# Surrogate-model predictions for materials that may not exist (not calculations)

- glassy Ge19As49Te21S11 (at.%): ML-r²SCAN+D3 (remark: a learned potential made the glass) formation energy 0.1 eV atom⁻¹